Estimated by a model fitted to DFT

surrogate r2SCAN+rVV10 predicts that the Sr(0001) (P63/mmc)/YZn(111) (Pm-3m) interface has a work of separation W_sep of 1.36 J/m².
surrogate r2SCAN+rVV10 predicts that the V3S(100) (I-42m)/Ba5Sb4(100) (Cmce) interface (remark: this method failed a lab check: work of separation) has a work of separation W_sep of 1.77 J/m².
surrogate r2SCAN+rVV10 gives the SrAg5(0001) (P6/mmm)/CaS(100) (Fm-3m) interface (remark: this method failed a lab check: work of separation) a work of separation W_sep of 0.68 J/m².
surrogate r2SCAN+rVV10 gives I41md NbAs(001) on Pm-3m YB6(110) a work of separation W_sep of 3.83 J/m².
surrogate r2SCAN+rVV10 gives the Ta2B(001) (I4/mcm)/SrZn2As2(10-11) (P-3m1) interface (remark: this method failed a lab check: work of separation) a work of separation W_sep of 2.03 J/m².
surrogate r2SCAN+rVV10 predicts that the GaP(110) (F-43m)/Cs2O(10-14) (R-3m) interface has a work of separation W_sep of 0.47 J/m².
surrogate r2SCAN+rVV10 gives the LuMg(100) (Pm-3m)/V3Sn(100) (Pm-3n) interface a work of separation W_sep of 3.2 J/m².
surrogate r2SCAN+rVV10 gives the HfSi(001) (Pnma)/Sr2Si(100) (Pnma) interface (remark: this method failed a lab check: work of separation) a work of separation W_sep of 1.17 J/m².